Estimates, from a fitted model

For each compound: ML-estimated band gap energy [eV]; ML-estimated high-frequency dielectric constant; ML-estimated incompressibility [GPa]
Na2ZnSi0.15Ge1.85S6 3.06 4.38 28
barium lithium arsenide BaLiAs 1.31 8.3 37
cadmium strontium oxide CdSr2O3 (Pmmn) 3.48 4.00 100
Ho3Cr2CdGaSe10 1.05 8.2 65
EuP2BiO8 2.93 3.60 100
tin thulium silver sulfide SnTmAgS3 1.65 8.3 53
CsPbBr0.2Cl2.8 2.91 3.74 19
Sb2SeC 0.92 14.0 27
NiBi4Se7 0.37 18.1 41
Cs2NaLuCl5.3Br0.7 7.05 2.72 22
Mo6H20I1.12Cl12.88O9 2.74 3.32 14
Cu0.59Ga0.575Sn0.021Ge0.399S2 2.34 6.4 58
bismuth telluride BiTe2 0.16 34.1 34
lithium magnesium sulfide Li0.01Mg0.99S (P63mc) 5.32 4.20 64
Ag2ZnSnSSe3 1.44 7.2 48
Sb2Se2.33S0.67 1.21 14.9 29
Ga0.8In0.2As0.134Sb0.866 0.55 14.4 57
Te0.995Ce0.005S3 1.95 7.6 14
lithium gallium indium telluride LiGa0.7In0.3Te2 1.82 6.5 30
Ba2BAs2Cl 1.61 5.8 33
Cu0.11Mn0.89SeO3 (Pnma) 3.16 3.66 60
cesium strontium zinc oxide Cs4Sr2ZnO5 3.62 3.43 42
K0.3Cs0.7HgSbSe3 1.71 6.9 18
Rb3Y6CoSe12S2 1.31 5.8 46